# Surrogate-model predictions for materials that may not exist

Compound  Space group  Case  Theory  Remark  Result
tetragonal GaMn₂Sb₃O₁₀  I4₁/acd  temperature: 300 K  ML-r2SCAN+U  -  lattice thermal conductivity without isotope scattering 2.87 W/(m·K)
hexagonal Ru₅Ge₃ (ruthenium germanide)  P6₃/mcm  -  ML-r2SCAN meta-GGA  without LO-TO splitting  top zone-centre optical mode 299 cm-1
tetragonal HoMg₂Ge₂ (holmium magnesium germanide)  I4/mmm  (001) facet  ML-r2SCAN meta-GGA  -  ΔE_H* (r2SCAN) -0.25 eV
orthorhombic NbAg₄ intermetallic  Imma  (105) facet  ML-r2SCAN meta-GGA  -  r²SCAN adsorption energy of CO -1.80 eV
DyFe8HgPd6Pt4  P4/mmm  -  ML-DFT (PBEsol)  -  resistivity ρ at 300 K 11.5 μΩ·cm
rhombohedral BaRh₂Ga intermetallic  R3̄m  -  ML-r2SCAN meta-GGA  -  resistivity ρ at 300 K 31.4 μΩ·cm
orthorhombic ScZnGe₂ (scandium zinc germanide)  Cmcm  -  ML-r2SCAN meta-GGA  -  heat of formation -0.35 eV per atom
BiTeS4  P4/nmm  -  ML-HSE06 hybrid DFT  -  predicted energy band gap 0.00 eV
tetragonal MoRu₂Al₂ intermetallic  P4/mbm  -  ML-r2SCAN meta-GGA  -  predicted energy band gap 0.00 eV
Au4In2ScSn3  P3m1  -  ML-r2SCAN meta-GGA  -  plasma frequency 4.36 eV
SrTe2Pd2SeS6  C2/m  -  ML-r2SCAN+rVV10  -  bulk modulus 33.5 GPa
triclinic Ca₄TiN₄ (calcium titanium nitride)  P1̄  calcium-site promethium  ML-r2SCAN with HSE06 band edges  further charges may be stable; 4f levels left out  (1+/0) level relative to the valence band maximum 2.34 eV
Zr(0001) on NbB(010) (CrB structure)  -  -  ML-r2SCAN+rVV10  this method failed a lab check  W_sep 4.23 J/m²
tetragonal Ba₂CoPtN (barium cobalt platinum nitride)  P4/mmm  -  ML-r2SCAN, quasi-harmonic to first order  -  mean linear thermal expansion coefficient at room temperature from r2SCAN 11.6 10⁻⁶/K
tetragonal Mg₁₅BeSn₁₆P₃₂ (magnesium beryllium tin phosphide)  P4̄  beryllium vacancy  ML-HSE06 hybrid DFT  further charges may be stable  (1+/0) level relative to the valence band maximum 0.67 eV
CdZnTe2  I-42d  Li on Zn's site  ML-HSE06 hybrid DFT  further charges may be stable  (0/1-) level relative to the valence band maximum 0.03 eV
monoclinic TiGeSi  C2/c  (010) facet  ML-r2SCAN meta-GGA  -  vacuum work function 4.26 eV
Sr8PtZr2O14  C2  -  ML-HSE06 hybrid DFT  -  electronic contribution to the dielectric constant 3.71
CaHfO₃/La₀.₅Y₀.₅ScO₃, strained to AgNbO₃ (001)  -  -  an ML model of a dielectric-dependent hybrid+SOC  this method failed a lab check  conduction-band offset (La₀.₅Y₀.₅ScO₃ minus CaHfO₃) 0.18 eV
tetragonal In₃Sc₃SiAu₈  I4  -  ML-r2SCAN+rVV10  -  elastic shear modulus 31.1 GPa
orthorhombic La₃Si₂ (lanthanum silicide)  Immm  (103) facet  ML-r2SCAN meta-GGA  -  surface formation energy 0.89 J/m²
monoclinic TeSe₂  C2/m  (001) facet, from the bulk band edges  ML-HSE06 hybrid DFT  -  IP 5.14 eV
RbKPaCl6  P4/mcc  (001) surface  ML-r2SCAN+rVV10  -  IP 3.45 eV
orthorhombic Sr₈Rh₃Ag₂ intermetallic  Cmmm  -  ML-HSE06 hybrid DFT  -  predicted energy band gap 0.00 eV